Neural-network predictions for known or invented materials (not calculations).

ML-DFT-r2SCAN gives Sr2CaAl2Zn10In2 in P4/mbm a C44 of 28.5 GPa.
ML-r²SCAN+rVV10 and r²SCAN predicts that Ga₂SiS₅ in C222₁ has a C44 of 21.0 GPa.
ML-DFT-r2SCAN gives Ni₂CuAl₇ in P4̄m2 a C44 of 68.7 GPa.
ML-DFT-r2SCAN predicts that Y₃LuIr₃Rh₉C₈ in Pmm2 has a C44 of 69.0 GPa.
ML-r²SCAN+rVV10 gives Cs2KBiCl6 in Fm-3m a C44 of 4.3 GPa.
ML-r²SCAN+U and HSE06 gives LiPtBO₃ in Pm a C44 of 33.1 GPa.
ML-r²SCAN+rVV10 predicts that Pt₃Se₂S₈ in P3̄m1 has a C44 of 13.5 GPa.
ML-DFT-r2SCAN gives Li₉Ca₂MgOF₁₃ in I4/mmm a C44 of 56.6 GPa.
ML-DFT-r2SCAN gives NaNbO3 in Cc a C44 of 44.0 GPa.
ML-DFT-r2SCAN predicts that Th₂Ga₂C₃ in Pnnm has a C44 of 93.8 GPa.
ML-DFT-r2SCAN gives La₅Co₂ in C2/c a C44 of 13.9 GPa.
ML-DFT-r2SCAN predicts that Y₆MnGe₂S₁₄ in P3 has a C44 of 42.2 GPa.
ML-DFT-r2SCAN gives Pd3Rh5 in Amm2 a C44 of 89.9 GPa.
ML-DFT-r2SCAN gives Ti₇Sn₇As₂Ir₂₈Pd₁₃ in F4̄3m a C44 of 114.6 GPa.
ML-DFT-r2SCAN predicts that Pa4SiS3 in Pm-3m has a C44 of 39.8 GPa.
ML-DFT-r2SCAN gives Nb₂Au in P4/nmm a C44 of 47.4 GPa.
ML-DFT-r2SCAN predicts that BiInNb₂O₈ in P1̄ has a C44 of 62.5 GPa.
ML-DFT-r2SCAN gives Mo₂Au₃ in I4/mmm a C44 of 60.9 GPa.
ML-r²SCAN+rVV10 gives Ge6H31C15N9O12 in P-1 a C44 of 9.8 GPa.
ML-DFT-r2SCAN predicts that Cu4ZnAl3 in Pmma has a C44 of 82.6 GPa.
ML-DFT-r2SCAN predicts that Y₃CrFe₉W₂ in C2/c has a C44 of 55.9 GPa.
ML-DFT-r2SCAN gives NbAsO₅ (niobium oxide arsenate) in R3 a C44 of 53.5 GPa.
ML-DFT-r2SCAN gives Mg₂Ag₆Zn in C2/m a C44 of 39.9 GPa.
ML-r²SCAN+U predicts that Sr₃SbSc₂O₈ in Amm2 has a C44 of 62.8 GPa.